Surrogate-model predictions

tetragonal Ir<sub>3</sub>Si(110) deposited on rhombohedral BiI<sub>3</sub>(0001)
functional: ML-predicted r²SCAN+rVV10
remark: this method failed a lab check: work of separation
separation work: 1.24 J/m²

hexagonal YB<sub>2</sub>(11-20) deposited on monoclinic MgV<sub>2</sub>O<sub>6</sub>(001)
functional: ML-predicted r²SCAN+rVV10
remark: this method failed a lab check: work of separation
separation work: 2.26 J/m²

P21/c ZnAs2(100) on P-43m Cu3VS4(110)
functional: ML-predicted r²SCAN+rVV10
separation work: 0.78 J/m²

body-centered cubic Nb(110) deposited on tetragonal Pt<sub>2</sub>Si(112)
functional: ML-predicted r²SCAN+rVV10
separation work: 4.19 J/m²

Pb-terminated PbTiO<sub>3</sub>(100) with an Ag(001) overlayer
functional: ML-predicted r²SCAN+rVV10
remark: this method failed a lab check: a work of adhesion's change between two substrates
ideal work of separation (W<sub>sep</sub>): 0.69 J/m²

trigonal Ag<sub>2</sub>F(10-10) deposited on 4H SiC(10-10)
functional: ML-predicted r²SCAN+rVV10
remark: this method failed a lab check: work of separation
separation work: 2.79 J/m²

NaTaO<sub>3</sub>(001) with a Re(0001) overlayer
functional: ML-predicted r²SCAN+rVV10
remark: this method failed a lab check: a work of adhesion's change between two substrates
ideal work of separation (W<sub>sep</sub>): 1.19 J/m²

tetragonal Pt<sub>3</sub>Ge(211) deposited on hexagonal Mg(10-10)
functional: ML-predicted r²SCAN+rVV10
separation work: 3.23 J/m²

I4/mmm In(110) on P41212 SiO2(100)
functional: ML-predicted r²SCAN+rVV10
remark: this method failed a lab check: work of separation
separation work: 1.66 J/m²

hexagonal ScTe(10-10) deposited on hexagonal SrIn<sub>2</sub>P<sub>2</sub>(0001)
functional: ML-predicted r²SCAN+rVV10
remark: this method failed a lab check: work of separation
separation work: 0.93 J/m²

Fd-3m SrPd2(111) on Pn-3m SiC2N4(111)
functional: ML-predicted r²SCAN+rVV10
remark: this method failed a lab check: work of separation
separation work: 1.54 J/m²

hexagonal TaSi<sub>2</sub>(10-11) deposited on hexagonal ScTe(10-13)
functional: ML-predicted r²SCAN+rVV10
separation work: 2.21 J/m²

hexagonal WS<sub>2</sub>(0001) deposited on tetragonal Bi<sub>2</sub>OS<sub>2</sub>(001)
functional: ML-predicted r²SCAN+rVV10
separation work: 0.36 J/m²

hexagonal MoP(10-11) deposited on cubic CsAu(110)
functional: ML-predicted r²SCAN+rVV10
remark: this method failed a lab check: work of separation
separation work: 1.22 J/m²

I4/mcm Fe2B(001) on Pbca HfO2(010)
functional: ML-predicted r²SCAN+rVV10
remark: this method failed a lab check: work of separation
separation work: 2.48 J/m²

trigonal SiTe<sub>2</sub>(0001) deposited on tetragonal Hf<sub>2</sub>Si(001)
functional: ML-predicted r²SCAN+rVV10
separation work: 3.22 J/m²